A fitted model's guesses.

formula	space group	theory	remark	result
La0.5Y0.5Al0.25Sc0.75O3/SrHfO3 on KTa0.75Sb0.25O3(001)	-	an ML model of a dielectric-dependent hybrid with spin–orbit coupling	this method failed a lab check	hole barrier from La0.5Y0.5Al0.25Sc0.75O3 into SrHfO3 0.53 eV
Mo3Al2C(100) [P4132] on 6H SiC(0001)B	-	ML-r2SCAN+rVV10	this method failed a lab check	work of separation 4.99 J/m^2
film of HfS3(001) [P21/m] on Cu2SnS3(010) [Cc]	-	ML-r2SCAN+rVV10 with HSE06 band edges	-	hole barrier from HfS3 into Cu2SnS3 -1.05 eV
La6ScGa7CuAu	P4/mmm, tetragonal	ML-r2SCAN, quasi-harmonic to first order	-	mean linear thermal expansion coefficient at 300 K from r2SCAN 14.8 ppm/K